Values estimated by a neural network (not calculations).

formula  symmetry  system  theory  remark  result
CaTi21Co7Pd8  Pmmn  -  ML-DFT (r2SCAN)  -  crystal density 6.7 g/cc
Cr₂ZnGeO₆  R3  -  ML-r2SCAN+U  -  B/G 2.1
Ba8Ni2Ru2O13  C2/m  -  ML-r2SCAN+U  -  width of the largest phonon bandgap 20 1/cm
K₂CeV₂O₈  I4₁/amd  -  ML-DFT (r2SCAN)  -  crystal density 3.5 g/cc
Ac(SO4)(OH)  P21/c  -  ML-DFT (r2SCAN)  -  predicted smallest direct band-gap energy E_g,dir 6.4 eV
GaLaF₆  Fmmm  -  ML-r2SCAN + SOC  -  CB spin splitting 0 meV
BiAl₂Sb  P4̄m2  -  ML-r2SCAN+rVV10  -  crystal density 5.2 g/cc
PdRbS₆  P1̄  -  ML-r2SCAN+rVV10  -  bulk modulus B 18 GPa
CaCeCu2O4  C2/m  -  ML-r2SCAN+U  -  volume 16 Å³/atom
Cu3VTe2S2  Cmm2  -  ML-DFT (r2SCAN)  -  elastic constant C44 24 GPa
SrTe₂O₆  Cmcm  -  ML-DFT (r2SCAN)  -  average LO phonon energy 49 meV
ZrPd₂Te₃  P2₁/m  (100) surface  ML-DFT (r2SCAN)  -  mean of the two principal surface stresses (tension positive) 0.1 N/m
PdCuGa₇Li₇Sr₈  P6̄m2  -  ML-DFT (r2SCAN)  -  lowest bulk plasmon energy 11 eV
Ir₄ZnAlCa  P6̄2m  -  ML-DFT (r2SCAN)  -  atomisation energy per atom 5.5 eV per atom
Pt₂CrY  P4/mmm  -  ML-DFT (r2SCAN)  -  spin polarization P at the Fermi energy 3 %
Ga₂B₄O₉  P3̄c1  -  ML-DFT (r2SCAN)  -  absolute infrared intensity of the most intense band 5974 km/mol
LiGeBiSe₃  P3m1  -  ML-r2SCAN shifted to the HSE06 gap  -  η_max of an ideal 0.5 μm thick solar cell (direct transitions only) 26 %
HgBiO₂Cl  P2₁/m  -  ML-r2SCAN+rVV10  -  predicted direct band gap with SOC 2.5 eV
ordered Sr₂NbAl₀.₅Ga₀.₅O₆  P1̄  -  ML-r2SCAN+U and HSE06  -  wavenumber ν̃ of the most intense IR line 279 1/cm
Mn₃Na₄CsP₄H₂O₁₈  P1  -  ML-r2SCAN+U  -  E(VB) − E(VB−1) in the spin channel of the valence-band maximum 0.09 eV
ScIn₃K₄S₈  R3̄m  -  ML-r2SCAN+rVV10  -  CB1–CB2 separation 0.2 eV
Ga₆Ti₂HfBa₃O₁₈  Cmc2₁  -  ML-r2SCAN+U shifted to the HSE06 gap  -  long-wavelength birefringence 0.04
Al₂Mg₂Se₃S₂  P3̄m1  temp. 300 K  ML-r2SCAN+rVV10  -  frequency below which phonons contribute 90% of κ_L 129 1/cm
LaB₂N₂  I4/mcm  -  ML-DFT (r2SCAN)  -  lowest Drude plasma frequency 3.4 eV
Au₁₀Pt₂Pd₃Zn₃₀  C2/m  -  ML-DFT (r2SCAN)  -  CIELAB lightness L* 87
Y₈Nb₆Ge₂₁Au₁₆  Cm  -  ML-DFT (r2SCAN)  -  average imaginary part of the interband relative permittivity (800–2500 nm) 31
Nb₃V₁₀O₁₆  R3̄m  -  ML-r2SCAN+U  -  ferromagnetic stabilization energy relative to the lowest competing magnetic order -229 meV per magnetic atom
ZnCu₂Ba  R3m  -  ML-DFT (r2SCAN)  -  modulus of elasticity in tension 50 GPa
MnCu3  Pm-3m  -  ML-DFT (r2SCAN)  -  volume scaling exponent of the magnetic moment 0.4
CoSn₂/4H-SiC(0001) interface  -  -  ML-r2SCAN with HSE06 band edges  this method failed a lab check  p-SBH 1.9 eV
Pnma LaFeO3(100) on I-42d CdSiAs2(101)  -  -  ML-r2SCAN+rVV10  -  interface dipole (ID) -0.5 eV
YMgMoIr  F-43m  -  ML-DFT (r2SCAN)  -  B/G 2.5